{"compound": "copper metaborate", "space_group": "Fd-3m", "system": "(100) slab", "method": "ML-RPBE", "E_ads(C) from RPBE [eV]": 3.9}
{"compound": "Co2TbV2", "space_group": "I4cm", "method": "ML-r²SCAN", "unscreened plasma frequency [eV]": 2.8}
{"compound": "BS2", "space_group": "P21/c", "system": "As on S's site", "method": "ML-r2SCAN+rVV10 with HSE06 band edges", "remark": "further charges may be stable", "donor level (1+/0) above Ev [eV]": 0.5}
{"compound": "Br2Cl4K2SnSr", "space_group": "P21/c", "system": "(21-1) slab", "method": "ML-r2SCAN+rVV10", "surface energy σ [J/m²]": 0.3}
{"compound": "As2RuZr6", "space_group": "P-62m", "method": "ML-r²SCAN", "bulk modulus K [GPa]": 132}
{"compound": "AgRhS2", "space_group": "R-3m", "system": "Sr on Ag's site", "method": "ML-r2SCAN with HSE06 band edges", "remark": "further charges may be stable", "donor level (1+/0) above Ev [eV]": 1.6}
{"compound": "AsGa4Sb3", "space_group": "P-43m", "system": "Mg-on-Ga substitution (Mg_{Ga})", "method": "an ML model of the study of a defect (r2SCAN+rVV10, against HSE06's band edges)", "remark": "further charges may be stable", "defect formation energy (DFE) with EF at the center of the band gap, under defect-favoring growth conditions [eV]": 0.6}
{"compound": "Br2Cs3FFeI3", "space_group": "P1", "method": "ML-r2SCAN+U", "conduction-band effective mass [m0]": 29}
{"compound": "calcium sulfate", "space_group": "Cmcm", "method": "ML-GW (G0W0@r2SCAN)", "estimated bandgap energy [eV]": 10.0}
{"compound": "Sr2TiO4", "space_group": "I4/mmm", "system": "La on Sr's site", "method": "ML-HSE06", "remark": "further charges may be stable", "donor level (1+/0) above Ev [eV]": 3.5}
{"compound": "amorphous Ni64Mo27B9", "method": "ML-r²SCAN", "remark": "a learned potential made the glass", "material density [g cm⁻³]": 9.3}
{"compound": "C2 BaTi2O5(10-1) on P63/mmc SrCuAs(10-12)", "method": "ML-r2SCAN+rVV10 with HSE06 band edges", "VBO (BaTi2O5 − SrCuAs) [eV]": -3.6}